Predictions of a model fitted to DFT for materials that may not exist (not first-principles results).

an ML model of a dielectric-dependent hybrid+SOC predicts that the BaSnO₃/BaZr₀.₂₅Sn₀.₇₅O₃ interface, coherently strained to (001)-oriented BaHf₀.₇₅Ti₀.₂₅O₃ (remark: this method failed a lab check) has a conduction band offset (BaZr₀.₂₅Sn₀.₇₅O₃ relative to BaSnO₃) of 1.67 eV. an ML model of a dielectric-dependent hybrid+SOC predicts that the Ba₀.₅Sr₀.₅Ti₀.₅Ge₀.₅O₃/K₀.₅Na₀.₅NbO₃ interface, coherently strained to (001)-oriented SrTiO₃ (remark: this method failed a lab check) has a conduction band offset (K₀.₅Na₀.₅NbO₃ relative to Ba₀.₅Sr₀.₅Ti₀.₅Ge₀.₅O₃) of -1.62 eV. an ML model of a dielectric-dependent hybrid+SOC predicts that the SrSnO₃/NaSbO₃ interface, coherently strained to (001)-oriented PbZr₀.₅Ge₀.₅O₃ (remark: this method failed a lab check) has a conduction band offset (NaSbO₃ relative to SrSnO₃) of -1.59 eV. an ML model of a dielectric-dependent hybrid+SOC gives BaSnO3/SrZr0.5Ge0.5O3 on NaSbO3(001) (remark: this method failed a lab check) a conduction band offset (SrZr₀.₅Ge₀.₅O₃ relative to BaSnO₃) of 3.07 eV.